Estimates only: a machine-learned model predicted what each named method would give, and no value below is a calculation or measurement. Some random noise has been added.

The ML-estimated HSE06 data give the neutral complex binding energy for a single Ge vacancy paired with a single vanadium interstitial at nearest-neighbour distance in SiGe, ordered as zinc blende (the real alloy is random) as 2.54 eV.
ML-estimated HSE06 puts the sequential binding energy (energy with which the preformed neutral cluster holds one further neutral interstitial) for Co at an interstitial site trapped by a cluster of three Al substituted next to a vacancy in silicon at about 2.4 eV.
Result for the Sc5Si3/Si(111) interface with an extra Pd atom between lattice sites (remark: an idealized interface), ML-estimated r2SCAN level, segregation energy (minimum dopant energy over interface sites minus its energy within the semiconductor): -1.85 eV.
Next is the ZrSi2/Ge(110) interface with Hf at an interstitial site (remark: an idealized interface), where ML-estimated r2SCAN puts the segregation energy (energy change on moving the dopant from inside the semiconductor to its most stable interface site) at -2.3 eV.
The ML-estimated HSE06 pair binding strength (energy by which the neutral pair lies below its separate neutral constituents) for the 1NN complex of a single Co interstitial with substitutional S on the P site in zinc-blende InP is 0.4 eV.
For Ga at a site normally held by Ge at the interface of Ge(110) with an overlayer of ScSi (remark: an idealized interface), ML-estimated r2SCAN gives the best-site segregation energy (interface minus semiconductor interior) as about -0.09 eV.
For one Li atom in an interstitial position at the plane of contact between Y5Ge3 (Mn5Si3 type) and Si(111) (remark: an idealized interface), the ML-estimated r2SCAN interface segregation energy is about -0.4 eV.
Modelling a complex of one vacancy and one Si and one Te on adjoining lattice sites in germanium (remark: all defects neutral) with ML-estimated HSE06, one finds that the total binding energy is about 2.33 eV.
Evaluating the pair stabilization energy (energy saved by combining two neutral defects into a neutral complex) for a defect pair in zinc-blende AlAs with substitutional S on the As site next to one N atom in place of a host As atom with ML-estimated HSE06 gives about 0.49 eV.
For α-cristobalite-type SiO2(101) coated with Ag(111), with 7.3 atoms of C per square nanometre at the boundary (remark: not checked against measurements), ML-estimated r2SCAN gives the work of separation (relaxed, with the impurity staying on whichever surface gives the lower energy) as 0.0 J/m2.
When interstitial C paired with an extra Li atom between lattice sites at nearest-neighbour distance in silicon is treated with ML-estimated HSE06, the pair binding energy (neutral charge states, negative if unbound) is 1.43 eV.
For reference, the ML-estimated HSE06 pair binding energy (energy of the isolated neutral defects minus that of the neutral pair) for a single Sc atom replacing Si adjacent to Cd at a site normally held by Zr in zircon, ZrSiO4 is -0.32 eV.
As for Sr on the Al sublattice adjacent to Ti at an interstitial site in Al2O3 (C2/m), the binding energy (drop in energy from two distant neutral defects to one neutral pair) with ML-estimated HSE06 comes out at about 6.71 eV.
The neutral complex binding energy obtained with ML-estimated HSE06 for a pair of adjacent defects in Si comprising Sn occupying one Si site and the Cu interstitial is about 0.18 eV.
The ML-estimated r2SCAN number for the relaxed separation energy per unit area of the Sr(001)/BaO-ended BaZrO3(001) (cubic perovskite structure) junction incorporating 5.3 atoms/nm² of C (remark: not checked against measurements) is 0.2 J/m2.
At the ML-estimated r2SCAN level, the bulk-to-interface segregation energy for one Be atom in place of a host Si atom at the junction of amorphous SiO2 and Si(001) (remark: an idealized interface; a learned potential made the glass) is -1.42 eV.
With ML-estimated HSE06, the defect-pair binding energy for interstitial Cu immediately neighbouring the Au interstitial in rutile GeO2 (remark: all defects neutral) is about 1.62 eV.
With ML-estimated HSE06, the binding energy (energy released when two neutral defects form a neutral pair) for a defect pair in SiGe, ordered as zinc blende (the real alloy is random) with Sc substituting for Ge next to the Zn_Si substitutional defect is about 1.3 eV.
